{"formula": "NbZn3/H-terminated diamond(111) interface", "xc": "ML-r2SCAN with HSE06 band edges", "remark": "this method failed a lab check", "barrier height Φ_Bp [eV]": 0.45}